Estimated by a model fitted to DFT

[surrogate HSE06] θ-Al2O3, Ti on Al's site next to interstitial Fe: association energy for Ti_Al(-1) + Fe_i(0) → Ti_Al–Fe_i(-1) = 0.68 eV
[ML-predicted HSE06] zinc-blende GaP, nearest-neighbor pair of a Lu atom occupying a Ga site and Be in place of one Ga atom: complex binding energy with E_F at the conduction band's bottom = 0.13 eV
[estimated HSE06] cubic CdTe, nearest-neighbour configuration of an interstitial Na atom and interstitial Cu: binding energy (positive if they attract) (Cu_i(+1) + Na_i(+1) + 2 e⁻ → Cu_i–Na_i(0)) = -0.11 eV
[estimated HSE06] Hf0.5Zr0.5O2 in hafnia's polar orthorhombic form, with Hf and Zr in alternate (001) planes, Re substituting for Zr adjacent to one Be atom in place of a host Zr atom: binding energy associated with Be_Zr(+1) + Re_Zr(+3) → Be_Zr–Re_Zr(+4) = 0.11 eV
[ML-HSE06] wurtzite AlN (P63mc), nearest-neighbor pair of tungsten in place of one aluminum atom and gallium at a nitrogen site: binding energy (positive if they attract) (Ga_N(+1) + W_Al(+2) → Ga_N–W_Al(+3)) = 1.12 eV
[ML-estimated HSE06] hexagonal La2O3, Lu at a site normally held by La immediately neighbouring substitutional Zr on the La site: reaction energy gain for Lu_La(0) + Zr_La(+1) → Lu_La–Zr_La(+1) = 0.21 eV
[surrogate HSE06] monoclinic ZrO2, complex of interstitial O and C at an interstitial site at nearest-neighbour separation: binding energy of the -2 complex = 0.6 eV
[ML-HSE06] wurtzite GaN, nearest-neighbour pair of an extra N atom between lattice sites and the V_Ga defect: charge-conserving binding energy for v_Ga(+1) + N_i(+1) → v_Ga–N_i(+2) = 3.9 eV
[ML-estimated HSE06] beta-Si3N4, complex of boron on the silicon site and a missing silicon atom: binding energy (positive if they attract) (B_Si(-1) + v_Si(-3) → B_Si–v_Si(-4)) = -1.02 eV
[estimated HSE06] 3C-SiC, Ba on Si's site next to a vacancy of C: binding energy (positive if they attract) (Ba_Si(0) + v_C(+2) → Ba_Si–v_C(+2)) = 3.76 eV
[surrogate HSE06] bulk 2H-WSe2, P on Se's site next to interstitial F: fixed-charge binding energy for P_Se(-1) + F_i(-1) → P_Se–F_i(-2) = -0.28 eV
[estimated HSE06] bulk hexagonal BN, Sn on B's site next to Ta on B's site: binding energy (positive if they attract) (between neutral defects) = 1.71 eV